Compound & Space group & Method & Elastic constant (C13) [GPa] \\
\hline
PuTi3C2 (plutonium titanium carbide) & P-3m1 & ML-r²SCAN & 49 \\